# Estimates from a network trained on simulations for possibly hypothetical materials (not calculations)

With ML-r²SCAN, we obtain for SrYScHf2N5 (R3m) an energy of formation of -1.9 eV/atom.
With ML-r2SCAN+U+rVV10, we obtain for K3Ni2F7 (I4/mmm) an energy of formation of -2.7 eV/atom.